Estimates for ideal, clean interfaces

compound	method	remark	work of separation [J/m²]
Pb(111) on HfSi(111) (FeB structure)	ML-estimated r2SCAN+rVV10	this method has passed no lab check, and failed one on pairs that react	1.4
Fm-3m KCl(100)/P4/mmm K2PtCl4(001) junction	ML-estimated r2SCAN+rVV10	-	0.2
Fm-3m CdF2(110)/Fm-3m CaF2(110) junction	ML-estimated r2SCAN+rVV10	-	1.7
Pm-3n Mo3Ga(110)/Im-3m Nb(110) junction	ML-estimated r2SCAN+rVV10	-	4.8
I-42m V3S(101)/P4/mbm Nb3Si2(110) junction	ML-estimated r2SCAN+rVV10	-	4.2
I4/mmm ZrH2(101) on Fd-3m LuRh2(110)	ML-estimated r2SCAN+rVV10	-	3.2
Fm-3m YP(100) on I-42d ZnSnAs2(100)	ML-estimated r2SCAN+rVV10	this method failed a lab check: work of separation	1.1
Fm-3m InTe(110) on I-42d CuAlTe2(001)	ML-estimated r2SCAN+rVV10	this method failed a lab check: work of separation	0.4